ML-DFT-r2SCAN gives glassy In<sub>31.3</sub>Si<sub>4.3</sub>Al<sub>3.5</sub>O<sub>60.9</sub> (remark: a learned potential made the glass) a static relative permittivity of 14.2.
ML-DFT-r2SCAN predicts that glassy In<sub>27.7</sub>Ti<sub>5.7</sub>Si<sub>4.6</sub>O<sub>62</sub> (remark: a learned potential made the glass) has a static relative permittivity of 16.1.
ML-DFT-r2SCAN predicts that glassy gallium-germanium-selenium (5 at.% Ga, 41 at.% Ge and 54 at.% Se) (remark: a learned potential made the glass) has a static relative permittivity of 18.2.
ML-DFT-r2SCAN predicts that amorphous Zr56Mg44 oxynitride with 30% N (remark: a learned potential made the glass) has a static relative permittivity of 20.9.
ML-DFT-r2SCAN predicts that glassy Lu<sub>16.7</sub>Ta<sub>14.7</sub>Al<sub>2.7</sub>O<sub>65.9</sub> (remark: a learned potential made the glass) has a static relative permittivity of 16.1.
ML-DFT-r2SCAN gives glassy gallium-germanium-selenium (15 at.% Ga, 44 at.% Ge and 41 at.% Se) (remark: a learned potential made the glass) a static relative permittivity of 19.1.
ML-DFT-r2SCAN gives glassy Hf<sub>21.8</sub>Ta<sub>6.6</sub>La<sub>4.6</sub>O<sub>67</sub> (remark: a learned potential made the glass) a static relative permittivity of 20.1.
ML-DFT-r2SCAN predicts that glassy Bi<sub>16.6</sub>Si<sub>14.1</sub>Ge<sub>5.4</sub>O<sub>63.9</sub> (remark: a learned potential made the glass) has a static relative permittivity of 13.3.
ML-DFT-r2SCAN gives glassy Si<sub>21.1</sub>Al<sub>14.6</sub>B<sub>4.9</sub>O<sub>35</sub>N<sub>24.3</sub> (remark: a learned potential made the glass) a static relative permittivity of 7.06.
ML-DFT-r2SCAN gives glassy Zr<sub>20.9</sub>Lu<sub>9.4</sub>Si<sub>4.5</sub>O<sub>65.1</sub> (remark: a learned potential made the glass) a static relative permittivity of 18.1.
ML-DFT-r2SCAN predicts that amorphous Zn77Zr12Ge11 oxide (remark: a learned potential made the glass) has a static relative permittivity of 13.9.
ML-DFT-r2SCAN gives glassy germanium-antimony-sulfur (6 at.% Ge, 23 at.% Sb and 71 at.% S) (remark: a learned potential made the glass) a static relative permittivity of 12.8.
ML-DFT-r2SCAN gives glassy Sc<sub>22.2</sub>Hf<sub>13.3</sub>Si<sub>1.5</sub>O<sub>63</sub> (remark: a learned potential made the glass) a static relative permittivity of 19.3.
ML-DFT-r2SCAN predicts that glassy La<sub>23</sub>Zr<sub>15.3</sub>O<sub>54.9</sub>N<sub>6.8</sub> (remark: a learned potential made the glass) has a static relative permittivity of 25.8.
ML-DFT-r2SCAN gives glassy Bi<sub>29.1</sub>Ta<sub>5.2</sub>Ti<sub>3</sub>O<sub>62.7</sub> (remark: a learned potential made the glass) a static relative permittivity of 28.0.
ML-DFT-r2SCAN gives glassy Hf<sub>29.6</sub>Y<sub>10.4</sub>O<sub>30</sub>N<sub>30</sub> (remark: a learned potential made the glass) a static relative permittivity of 23.5.
ML-DFT-r2SCAN predicts that glassy Nb<sub>16.6</sub>Al<sub>6.8</sub>W<sub>6.2</sub>O<sub>70.4</sub> (remark: a learned potential made the glass) has a static relative permittivity of 13.3.
ML-DFT-r2SCAN predicts that glassy indium-germanium-selenium (29 at.% In, 21 at.% Ge and 50 at.% Se) (remark: a learned potential made the glass) has a static relative permittivity of 21.4.
ML-DFT-r2SCAN predicts that glassy Ti<sub>20.6</sub>Ge<sub>9.2</sub>Y<sub>7</sub>O<sub>49.3</sub>N<sub>13.9</sub> (remark: a learned potential made the glass) has a static relative permittivity of 22.1.
ML-DFT-r2SCAN predicts that glassy Hf<sub>18.5</sub>Y<sub>17.8</sub>O<sub>63.7</sub> (remark: a learned potential made the glass) has a static relative permittivity of 19.3.
ML-DFT-r2SCAN gives amorphous Pb97Si3 oxide (remark: a learned potential made the glass) a static relative permittivity of 19.1.
ML-DFT-r2SCAN predicts that glassy Ba<sub>19</sub>Ta<sub>12.4</sub>Al<sub>7.4</sub>O<sub>61.2</sub> (remark: a learned potential made the glass) has a static relative permittivity of 13.2.
ML-DFT-r2SCAN predicts that glassy Si<sub>30</sub>Al<sub>7.6</sub>Y<sub>2.4</sub>O<sub>30</sub>N<sub>30</sub> (remark: a learned potential made the glass) has a static relative permittivity of 7.9.
ML-DFT-r2SCAN predicts that glassy tantalum-silicon-nitrogen-hydrogen (14 at.% Ta, 21 at.% Si, 14 at.% N and 51 at.% H, ρ = 2.376 g/cm³) (remark: a learned potential made the glass) has a static relative permittivity of 12.2.